Within ML-DFT (r2SCAN), Mg32SiBC17 (R3m, rhombohedral) is found to have a lowest plasmon of 8.3 eV.